Calculated results with some random noise added

When substitutional chlorine on the selenium sublattice in bulk 2H-WSe2 is calculated with approximate HSE06 (remark: at or just beyond a band edge in HSE06), the 0/-1 level relative to the VBM is 1.5 eV.
We ran approximate HSE06 on a complex of La substituting for Zr and Y substituting for Zr in ZrSiO4 [I41/amd] (remark: a lower state of La_Zr–Y_Zr(+1) may be missing) and found that its thermodynamic +1/0 level above the valence band is 0.23 eV.
When yttrium substituting for titanium paired with a hydrogen interstitial in anatase TiO2 is calculated with approximate HSE06, the +1/0 thermodynamic level (from VBM) is 1.04 eV.
When a Nb_Hf substitution next to the O vacancy in monoclinic HfO2 [P21/c] is calculated with approximate HSE06, the transition level above valence band (+2/+1) is 3.72 eV.
We ran approximate HSE06 on Zn on Ga's site next to a vacancy of Sb in zinc-blende GaSb [F-43m] (remark: the host may rearrange around Zn_Ga–v_Sb(-2)) and found that its 0/-2 level, VBM-referenced is 0.5 eV.
We ran approximate HSE06 on a complex of a C atom occupying a Si site and an O_i interstitial in α-quartz SiO2 and found that its transition level above valence band (+1/0) is 1.69 eV.
We ran approximate HSE06 on Nb substituting for Zr adjacent to the V_O defect in m-ZrO2 and found that its position of the -1/-2 level above the VBM is 5.06 eV.
When the nearest-neighbour configuration of Ga at a site normally held by Hf and one Y atom in place of a host Zr atom in HfZrO4 [Pc] (an ordered alloy) is calculated with approximate HSE06, the thermodynamic charge transition level (0/-2) from the valence band is 1.62 eV.
When Ge on La's site next to a vacancy of La in hexagonal La2O3 [P-3m1] is calculated with approximate HSE06 (remark: the host may rearrange around Ge_La–v_La(-4); Ge_La–v_La(-4) may not be converged; some electrons of Ge_La–v_La(-6) may be the host's own; Ge_La–v_La(-6) may not be converged; Ge_La–v_La can rearrange into a lower defect; the host may rearrange around Ge_La–v_La(-6)), the (-4/-6) level measured from the valence band maximum is 5.12 eV.
When the 1NN complex of Si on the N sublattice with substitutional Hf on the Si site in β-Si3N4 [P63/m] is calculated with approximate HSE06, the -1/-2 level, VBM-referenced is 4.53 eV.
We ran approximate HSE06 on the 1NN complex of substitutional Al on the Si site with the N_Si substitutional defect in diamond cubic Si [Fd-3m] and found that its transition level for 0/-1 relative to the VBM is 1.06 eV.
When substitutional Ca on the Al site paired with Hf substituting for Al at nearest-neighbour distance in alpha-Al2O3 is calculated with approximate HSE06, the E(+1/0) − E_VBM is 0.35 eV.
We ran approximate HSE06 on the 1NN complex of Zr on the Sc sublattice with N on the O sublattice in bixbyite Sc2O3 and found that its location of ε(+2/+1) above the valence band edge is 2.07 eV.
When a complex of one F atom in place of a host O atom and the V_Ge defect at nearest-neighbour separation in alpha-quartz GeO2 [P3121] is calculated with approximate HSE06 (remark: F_O–v_Ge(+1) can rearrange into a lower defect; F_O–v_Ge can rearrange into a lower defect), the ε(+1/0) − E_V is 2.92 eV.
We ran approximate HSE06 on the Sc_Mg substitutional defect next to the Mg vacancy in rock-salt MgO and found that its +1/0 level, VBM-referenced is 0.65 eV.
When a vacant nitrogen site beside phosphorus replacing a nitrogen atom in wurtzite GaN is calculated with approximate HSE06, the transition level above valence band (0/-1) is 2.82 eV.
We ran approximate HSE06 on a complex of the Si-on-B substitution and the Mg_B substitutional defect at nearest-neighbour separation in BN [F-43m] and found that its thermodynamic charge transition level (+1/0) from the valence band is -0.03 eV.
We ran approximate HSE06 on a V_Ge vacancy paired with a missing Ge atom in SiGe, ordered as zinc blende (the real alloy is random) (remark: v_Ge–v_Ge(0) can rearrange into a lower defect; v_Ge–v_Ge(-1) can rearrange into a lower defect) and found that its 0/-1 level, VBM-referenced is 0.59 eV.
When a missing Si atom beside a F_O substitution in orthorhombic Si2N2O is calculated with approximate HSE06, the transition level above valence band (-1/-2) is 2.64 eV.
We ran approximate HSE06 on Al on C's site next to Al on C's site in diamond and found that its +1/0 charge-state transition energy above the VBM is 0.58 eV.
When the La_Ca-Y_Ca complex in α-CaF2 is calculated with approximate HSE06, the +2/+1 level, VBM-referenced is 7.73 eV.
We ran approximate HSE06 on the Zn_Ga-V_Ga complex in β-Ga2O3 (remark: Zn_Ga–v_Ga(+2) can rearrange into a lower defect; the host may rearrange around Zn_Ga–v_Ga(+2); Zn_Ga–v_Ga(+1) can rearrange into a lower defect; the host may rearrange around Zn_Ga–v_Ga(+1); Zn_Ga–v_Ga can rearrange into a lower defect) and found that its ε(+2/+1) above the valence band maximum is 0.97 eV.
We ran approximate HSE06 on O at an interstitial site adjacent to substitutional Hf on the In site in InGaZnO4 [P2/m] (an ordered alloy) and found that its +2/+1 ionization level above the VBM is 0.27 eV.
When an extra, interstitial H atom in zinc-blende ZnSe [F-43m] is calculated with approximate HSE06, the ε(+1/-1) referenced to the valence band edge is 1.79 eV.
When a nearest-neighbor pair of a H interstitial and Mg replacing an Al atom in wurtzite AlN is calculated with approximate HSE06, the transition level above valence band (+1/0) is -0.58 eV.
When a vacancy left by a missing Ge atom next to an interstitial H atom in germanium is calculated with approximate HSE06, the -2/-3 level relative to the VBM is 0.59 eV.
When the first-neighbour pair formed by In at a site normally held by Cd and a vacancy left by a missing Te atom in zinc-blende CdTe is calculated with approximate HSE06, the ε(+3/+1) referenced to the valence band edge is 0.16 eV.
When the first-neighbour pair formed by one O atom in place of a host C atom and a single C atom replacing Si in 3C-SiC is calculated with approximate HSE06, the ε(+2/+1) above the valence band maximum is 1.21 eV.
When nitrogen at a sulfur site paired with nitrogen substituting for sulfur in molybdenite (MoS2) [P63/mmc] is calculated with approximate HSE06 (remark: N_S–N_S(-2) has its parts in two layers), the ε(0/-2) − E_V is 0 eV.
We ran approximate HSE06 on the C_O-Ga_In pair in bixbyite In2O3 [Ia-3] (remark: C_O–Ga_In(+6) may not be converged) and found that its transition level above valence band (+6/+4) is 1.58 eV.
We ran approximate HSE06 on Si substituting for In next to a V_Ga vacancy in CuAu-type InGaAs2 (an ordered alloy) (remark: Si_In–v_Ga can rearrange into a lower defect) and found that its transition level above valence band (-1/-2) is 0.56 eV.
We ran approximate HSE06 on Be at a site normally held by Al and one Be atom in place of a host Al atom on neighbouring sites in zinc-blende AlAs and found that its position of the 0/-1 level above the VBM is -0.13 eV.